Surrogate-model predictions

PrCd(100)/tetragonal YSi$_2$(001)
functional: ML-r2SCAN+rVV10
work of separation per unit area: 2.65 J/m^2

V$_2$B$_3$(010)/CuSe$_2$(001)
functional: ML-r2SCAN+rVV10
work of separation per unit area: 3.2 J/m^2

P63/mmc WSe2(0001) on P-4m2 InGaP2(100) [zincblende (110)]
functional: ML-r2SCAN+rVV10
work of separation per unit area: 0.3 J/m^2

Co$_2$Al$_9$(001)/SnO(001)
functional: ML-r2SCAN+rVV10
remark: this method failed a lab check: work of separation
work of separation per unit area: 0.92 J/m^2

R-3m SrZrN2(10-14) on C2/c Al2Ge2O7(110)
functional: ML-r2SCAN+rVV10
work of separation per unit area: 1.5 J/m^2

V$_3$S(101)/AuSn(10$\bar{1}$0)
functional: ML-r2SCAN+rVV10
work of separation per unit area: 2.3 J/m^2

Ti$_3$AlN(110)/TlF(001)
functional: ML-r2SCAN+rVV10
remark: this method failed a lab check: work of separation
work of separation per unit area: 2.42 J/m^2

La(001) on top of tugarinovite-structured MoO$_2$(010)
functional: ML-r2SCAN+rVV10
remark: this method has passed no lab check, and failed one on pairs that react
interface separation energy: 2.97 J/m^2

Pt$_2$B(0001)/BaMoO$_3$(111)
functional: ML-r2SCAN+rVV10
work of separation per unit area: 3.35 J/m^2

YGe(001)/BaNbO$_3$(100)
functional: ML-r2SCAN+rVV10
work of separation per unit area: 1.79 J/m^2

SrTl(111)/Pa(110)
functional: ML-r2SCAN+rVV10
work of separation per unit area: 1.89 J/m^2

FePt(100)/La$_3$TaO$_7$(001)
functional: ML-r2SCAN+rVV10
remark: this method failed a lab check: work of separation
work of separation per unit area: 2.12 J/m^2